Crystal & Space group & Theory & Result \\
\hline
TiSnO4 & I41md & ML-r²SCAN & electron mass (along c) 0.80 m_e \\
La2In10Bi2Ir3 & Pmmm & ML-r2SCAN+rVV10 & permittivity at 633 nm (ε2) 25.9 \\
La5Lu3O12 & I2_12_12_1 & ML-r²SCAN & largest shear thickness coupling k2 0.0 % \\
K5Ga3F14 & P4/mnc & ML-r2SCAN shifted to the HSE06 gap & Abbe number 105 \\